CuMoO<sub>3</sub> (P-1) | ML-r2SCAN+U (remark: without LO-TO splitting) | highest zone-center phonon frequency 787 cm-1
NiRu<sub>3</sub> (P6<sub>3</sub>/mmc) | ML-r2SCAN meta-GGA (remark: without LO-TO splitting) | highest zone-center phonon frequency 252 cm-1
B<sub>2</sub>BiGdO<sub>6</sub> (R-3) | ML-r2SCAN meta-GGA (remark: without LO-TO splitting) | highest zone-center phonon frequency 1249 cm-1
GaMnRuTi (R-3m) | ML-r2SCAN meta-GGA (remark: without LO-TO splitting) | highest zone-center phonon frequency 268 cm-1